{"compound": "cubic BaSnO₃ (100) on tetragonal NdSF (001)", "method": "ML-r²SCAN+rVV10", "remark": "this method failed a lab check", "work of separation [J/m²]": 1.17}
{"compound": "Pm-3m BaZrO3(100) on Pnma Sr3SiO(100)", "method": "ML-r²SCAN+rVV10", "remark": "this method failed a lab check", "work of separation [J/m²]": 1.47}
{"compound": "orthorhombic SiB₃ (100) on cubic BAs (111)B", "method": "ML-r²SCAN+rVV10", "remark": "this method failed a lab check", "work of separation [J/m²]": 3.04}
{"compound": "cubic VIr₃ (100) on rhombohedral ZnPtF₆ (01-12)", "method": "ML-r²SCAN+rVV10", "remark": "this method failed a lab check", "work of separation [J/m²]": 2.38}
{"compound": "P21/c Sr2B2O5(001) on Fm-3m CaSe(100)", "method": "ML-r²SCAN+rVV10", "remark": "this method failed a lab check", "work of separation [J/m²]": 0.72}
{"compound": "tetragonal Sr₄P₂O (101) on tetragonal TiSb₂ (110)", "method": "ML-r²SCAN+rVV10", "remark": "this method failed a lab check", "work of separation [J/m²]": 1.22}
{"compound": "hexagonal Sr (0001) on orthorhombic BaH₂ (011)", "method": "ML-r²SCAN+rVV10", "remark": "this method failed a lab check", "work of separation [J/m²]": 0.63}
{"compound": "Fm-3m YN(100) on Fm-3m SrSe(100)", "method": "ML-r²SCAN+rVV10", "remark": "this method failed a lab check", "work of separation [J/m²]": 0.56}
{"compound": "P63/mmc MoSe2(0001) on I41/a SrAu2O4(100)", "method": "ML-r²SCAN+rVV10", "remark": "this method failed a lab check", "work of separation [J/m²]": 0.58}
{"compound": "Pnma SrIn2O4(100) on I41/amd YSi2(103), fit 4", "method": "ML-r²SCAN+rVV10", "remark": "this method failed a lab check", "work of separation [J/m²]": 2.09}
{"compound": "cubic KCl (100) on cubic TiRu (110)", "method": "ML-r²SCAN+rVV10", "remark": "this method failed a lab check", "work of separation [J/m²]": 0.70}
{"compound": "hexagonal NbGe₂ (10-10) on cubic Lu₂O₃ (100)", "method": "ML-r²SCAN+rVV10", "remark": "this method failed a lab check", "work of separation [J/m²]": 1.87}
{"compound": "Fm-3m Cu(100) on I-42d CuGaS2(101)", "method": "ML-r²SCAN+rVV10", "remark": "this method failed a lab check", "work of separation [J/m²]": 1.47}
{"compound": "orthorhombic SrRuO₃ (100) on cubic NaF (100)", "method": "ML-r²SCAN+rVV10", "remark": "this method failed a lab check", "work of separation [J/m²]": 0.75}
{"compound": "hexagonal Ti (0001) on orthorhombic BaBr₂ (001)", "method": "ML-r²SCAN+rVV10", "remark": "this method failed a lab check", "work of separation [J/m²]": 0.85}
{"compound": "R-3m MgAl2Se4(0001) on Fm-3m MgO(100), fit 2", "method": "ML-r²SCAN+rVV10", "remark": "this method failed a lab check", "work of separation [J/m²]": 0.29}